Estimated by a model fitted to DFT

When hexagonal MoN(10-11) deposited on tetragonal TiAlN2(001) [rock salt (100)] is calculated with ML-estimated r2SCAN+rVV10, the work of separation is 3.05 J/m².
We ran ML-estimated r2SCAN+rVV10 on Pb(001)/ZnTiO3(0001) (ilmenite structure) (remark: this method failed a lab check: a work of adhesion's change between two substrates) and found that its work of separation is 0.59 J/m².
When cubic CoGa(110) deposited on rhombohedral LiPb(11-20) is calculated with ML-estimated r2SCAN+rVV10, the work of separation is 1.63 J/m².
When rock-salt KI(100) deposited on cubic Lu2Ti2O7(100) is calculated with ML-estimated r2SCAN+rVV10, the work of separation is 0.64 J/m².
We ran ML-estimated r2SCAN+rVV10 on tetragonal Hf3Te2(001) deposited on orthorhombic CaCl2(010) (remark: this method failed a lab check: work of separation) and found that its work of separation is 0.16 J/m².
When tetragonal Nb5Si3(101) deposited on orthorhombic IrGe(011) is calculated with ML-estimated r2SCAN+rVV10, the work of separation is 3.81 J/m².
When W(110)/Sc-terminated ScB2(0001) (aluminium diboride structure) is calculated with ML-estimated r2SCAN+rVV10 (remark: this method has passed no lab check, and failed one on pairs that react), the work of separation is 4.01 J/m².
When cubic ScPt3(111) deposited on orthorhombic Cu3Sn(100) is calculated with ML-estimated r2SCAN+rVV10, the work of separation is 3.38 J/m².
We ran ML-estimated r2SCAN+rVV10 on L12 ThRh3(111) deposited on palmierite-type Ba3P2O8(0001) (remark: this method failed a lab check: work of separation) and found that its work of separation is 1 J/m².
We ran ML-estimated r2SCAN+rVV10 on P42/mmc PtS(112) on Fd-3m C(111) and found that its work of separation is 3.02 J/m².
When L12 NbIr3(100) deposited on body-centered tetragonal In(101) is calculated with ML-estimated r2SCAN+rVV10, the work of separation is 3.78 J/m².
When cubic PdCu3(111) deposited on hexagonal Ti(0001) is calculated with ML-estimated r2SCAN+rVV10, the work of separation is 4.36 J/m².